Within ML-r²SCAN, a Bi$_{3}$Cu gate on a-ZrO$_{2}$ (remark: a learned potential made the glass; this method failed a lab check) is found to have an effective metal work function of 4.40 eV. Within ML-r2SCAN+rVV10, amorphous O35C25Ca40 at 2.112 g/cm³ (remark: a learned potential made the glass) is found to have an elastic modulus (E) of 68 GPa. Within ML-HSE06, Sr on O's site in SrO2 [Pa-3] (remark: further charges may be stable) is found to have an ε(+1/0) − E$_{v}$ of 1.91 eV. Within ML-r2SCAN+rVV10 with HSE06 band edges, orthorhombic K$_{2}$PtS$_{2}$(011) with a hexagonal YSi$_{2}$(11$\bar{2}$0) overlayer, fit 2 (remark: this method failed a lab check) is found to have an electron barrier height of 0.81 eV. Within ML-r²SCAN, paired Ru-on-Sc and Sc-on-Ru antisites in Sc$_{5}$Ni$_{2}$Ru [I4/mcm] (charge: 0) is found to have a defect formation energy E$_{form}$ of a closely spaced antisite pair of 1.95 eV. Within ML-HSE06 with spin–orbit coupling, the interface of AlP with In$_{0.6875}$Ga$_{0.3125}$As$_{0.8125}$P$_{0.1875}$, pseudomorphic on GaAs$_{0.5625}$Sb$_{0.4375}$(001) (remark: this method failed a lab check) is found to have a valence-band edge of the first layer above that of the second layer of -0.64 eV. Within ML-r2SCAN+rVV10, amorphous Ba13Se87 (remark: a learned potential made the glass) is found to have an elastic modulus (E) of 15.5 GPa. Within ML-r2SCAN+rVV10, Cd(0001) on ZrSiO4(101) (zircon structure) (remark: this method failed a lab check) is found to have an ideal work of separation (W$_{sep}$) of 0.79 J/m². A dilute Pd solute in Sr [P63/mmc] was studied in ML-r²SCAN, where its solution energy E$_{sol}$ (elemental solute reference) equals -0.48 eV. Within ML-r²SCAN, Ta3Si12Ir2W3Au3 [P63/mmc] is found to have a bulk modulus K of 199 GPa. Within ML-HSE06, B$_{8}$H$_{7}$IO [Cc] is found to have an estimated band gap of 4.54 eV. YSc$_{2}$Al$_{5}$ [Immm] was studied in ML-r²SCAN, where its bulk modulus K equals 79 GPa. Na2Zr(OH)6 [Pbca] was studied in ML-r²SCAN, where its estimated band gap equals 5.34 eV. Within ML-r²SCAN, La$_{3}$InSe$_{6}$ [P2$_{1}$2$_{1}$2] is found to have a static relative permittivity of 20.5. Within ML-r2SCAN+rVV10, a neutral K-site vacancy in K$_{2}$LiVSe$_{4}$ [Fddd] (μ_K at the K-rich limit) is found to have a defect formation enthalpy ΔH$_{f}$ of 3.94 eV. KLaP$_{2}$S$_{6}$ [P2$_{1}$/c] was studied in ML-r2SCAN+rVV10, where its isotropic average of the lattice thermal conductivity tensor at 300 K without isotopic disorder (phonon Boltzmann equation, r2SCAN meta-GGA) equals 0.91 W m-1 K-1.